compound, functional, remark, electron barrier [eV]
Im-3m Nb(100) on P63/mmc Al5C3N(0001), ML-r²SCAN+rVV10 with HSE06 band edges, this method failed a lab check, 0.4
Pa-3 PdAs2(100) on I4/m Ga2Te5(121), ML-r²SCAN+rVV10 with HSE06 band edges, this method failed a lab check, 0.8
Ca4As2O(001) [I4/mmm] with a CuAl2(101) [I4/mcm] overlayer, ML-r²SCAN+rVV10 with HSE06 band edges, this method failed a lab check, 0.5
Pm-3m RuAl(100) on R-3m SrZrN2(10-14), ML-r²SCAN+rVV10 with HSE06 band edges, this method failed a lab check, 0.0
HfO2(111) [Fm-3m] with a NbN(10-10) [P-6m2] overlayer, ML-r²SCAN+rVV10 with HSE06 band edges, this method failed a lab check, 2.7
CdTe(110) [F-43m] with a CuSe2(001) [Pnnm] overlayer, ML-r²SCAN+rVV10 with HSE06 band edges, this method failed a lab check, 0.7
Rb2S3(110) [Cmc2_1] with a Sr3SnO(110) [Pm-3m] overlayer, ML-r²SCAN+rVV10 with HSE06 band edges, this method failed a lab check, 0.6
"Al2O3(0001) [R-3c] with a HoRh(110) [Pm-3m] overlayer, fit 3", ML-r²SCAN+rVV10 with HSE06 band edges, this method failed a lab check; 4f levels left out, 3.6
CdCN2(11-20) [R-3m] with a Ru(0001) [P6_3/mmc] overlayer, ML-r²SCAN+rVV10 with HSE06 band edges, this method failed a lab check, 1.6
"AlInAs2(112) [P-4m2] [zincblende (110)] with a Sc3InN(110) [Pm-3m] overlayer, fit 2", ML-r²SCAN+rVV10 with HSE06 band edges, this method failed a lab check, 0.6
AlP(100) [F-43m] with a NbN(100) [Fm-3m] overlayer, ML-r²SCAN+rVV10 with HSE06 band edges, this method failed a lab check, 0.8
BAs(110) [F-43m] with a Sc2C(0001) [P-3m1] overlayer, ML-r²SCAN+rVV10 with HSE06 band edges, this method failed a lab check, 1.3
PbS(100) [Fm-3m] with a Hf5Si3(10-10) [P6_3/mcm] overlayer, ML-r²SCAN+rVV10 with HSE06 band edges, this method failed a lab check, 0.0
SrP(10-10) [P-62m] with a CuTe(001) [Pmmn] overlayer, ML-r²SCAN+rVV10 with HSE06 band edges, this method failed a lab check, 0.7
InOF(100) [Fddd] with a TiN(100) [Fm-3m] overlayer, ML-r²SCAN+rVV10 with HSE06 band edges, this method failed a lab check, -0.4
NdCuS2(001) [P2_1/c] with an ErMg(110) [Pm-3m] overlayer, ML-r²SCAN+rVV10 with HSE06 band edges, this method failed a lab check; 4f levels left out, 0.5
CuNbO3(110) [C2/m] with a Cr2AlC(0001) [P6_3/mmc] overlayer, ML-r²SCAN+rVV10 with HSE06 band edges, this method failed a lab check, 0.6
Ga2O3(100) [C2/m] with a TiAlN2(001) [P4/mmm] [rock salt (100)] overlayer, ML-r²SCAN+rVV10 with HSE06 band edges, this method failed a lab check, -0.2
Cmcm ScGe(001) on Pm-3m SrTiO3(100), ML-r²SCAN+rVV10 with HSE06 band edges, this method failed a lab check, 0.2
BaSe3(001) [P-42_1m] with an YZn(100) [Pm-3m] overlayer, ML-r²SCAN+rVV10 with HSE06 band edges, this method failed a lab check, 0.3
Nd2O2Te(101) [I4/mmm] with a Bi(01-12) [R-3m] overlayer, ML-r²SCAN+rVV10 with HSE06 band edges, this method failed a lab check; 4f levels left out, 1.9
SnTe(11-20) [R3m] with a Ta2N(11-2-1) [P-31m] overlayer, ML-r²SCAN+rVV10 with HSE06 band edges, this method failed a lab check, 0.4
ZnSe(100) [F-43m] with a Be(10-11) [P6_3/mmc] overlayer, ML-r²SCAN+rVV10 with HSE06 band edges, this method failed a lab check, 1.3
Pnma IrGe(001) on Fmmm Cs2P3(001), ML-r²SCAN+rVV10 with HSE06 band edges, this method failed a lab check, 1.3
RbLuSe2(0001) [R-3m] with an Ag(110) [Fm-3m] overlayer, ML-r²SCAN+rVV10 with HSE06 band edges, this method failed a lab check, 2.7
FeSi2(110) [Cmce] with a Nb5Te4(110) [I4/m] overlayer, ML-r²SCAN+rVV10 with HSE06 band edges, this method failed a lab check, 1.1
CoSb3(110) [Im-3] with a Hf5Te4(100) [I4/m] overlayer, ML-r²SCAN+rVV10 with HSE06 band edges, this method failed a lab check, 0.7
Immm Nb3B4(001) on P63/mmc YCuO2(10-10), ML-r²SCAN+rVV10 with HSE06 band edges, this method failed a lab check, 1.6
Sc2O2S(0001) [P6_3/mmc] with a RuAl(110) [Pm-3m] overlayer, ML-r²SCAN+rVV10 with HSE06 band edges, this method failed a lab check, 1.2
Ca3As4(010) [Fdd2] with a Mo(111) [Im-3m] overlayer, ML-r²SCAN+rVV10 with HSE06 band edges, this method failed a lab check, 0.4
AlWO4(20-1) [C2/m] with a Pt(100) [Fm-3m] overlayer, ML-r²SCAN+rVV10 with HSE06 band edges, this method failed a lab check, 0.5
P-62m Pd2Si(10-10) on Pm-3m BaSnO3(100), ML-r²SCAN+rVV10 with HSE06 band edges, this method failed a lab check, -0.3